Estimates for ideal, clean interfaces

Cu<sub>15</sub>Si<sub>4</sub>(100) with a Ru(0001) overlayer | surrogate r²SCAN+rVV10 | W<sub>sep</sub> 3.9 J/m²